ML-r²SCAN predicts that CsK2AuO2 (space group Pnma) (at 300 K) has an isotope-pure lattice thermal conductivity (LTC) of 0.94 W/m-K.
ML-r2SCAN+rVV10 with HSE06 band edges gives the point defect Li_{Mg} in Mg₃Te₂Se (space group Cc) (optimal growth conditions for forming the defect) (remark: further charges may be stable) a formation energy for EF in the middle of the band gap of 0.31 eV.
ML-HSE06 on a learned potential's paths gives vacancy-mediated O self-diffusion in MgY₂SiO₆ (space group Cmc2₁) (ion charge: -2, path: the easiest) a migration energy ΔEm of 0.71 eV.
ML-r²SCAN gives PtGe2 (space group C2/m) an E_form of -0.26 eV per atom.
ML-r2SCAN+rVV10, quasi-harmonic to first order predicts that ScInTe3 (space group R3m) has a r2SCAN-calculated average linear thermal expansivity at T = 300 K of 9.8 ppm/°C.
ML-r2SCAN+rVV10 gives amorphous AlPMgOx (Al:P:Mg = 53:28:19) (remark: a learned potential made the glass) a density of 2.86 g/cm³.
ML-r2SCAN+rVV10 predicts that the (20-1) surface of CaBeZnTeS2 (space group Cm) has an E_surf of 0.54 J m⁻².
ML-r²SCAN predicts that Ni2Ge on diamond(001) has an interface energy per unit area of 3.91 J m⁻².